crystal; symmetry; functional; remark; result
Ru3Ag on amorphous ZrO2; -; ML-r2SCAN; a learned potential made the glass; unrelaxed work of adhesion 1.0 J/m2
amorphous Ge28Te11S61; -; ML-r2SCAN with HSE06's shift; "a learned potential made the glass; this method failed a lab check"; predicted band gap energy by the Tauc method 1.8 eV
Cu3RbS2; C2/m; ML-r2SCAN; -; electron effective mass 0.3 m0
Au2CaF8; P2_1/c; ML-r2SCAN; -; mh 7 m0
KTl7U2O10; Pm; ML-r2SCAN; -; predicted VBM–CBM gap 1.6 eV
Cr15Ca16SO48; P-1; ML-r2SCAN+U; -; predicted VBM–CBM gap 0.3 eV
IrBiGaLuF16; P2_1/m; ML-HSE06; -; predicted VBM–CBM gap 2.1 eV
lutetium monosilicide/H-terminated diamond (001) contact; -; ML-r2SCAN; -; interfacial energy σ 1.7 J/m2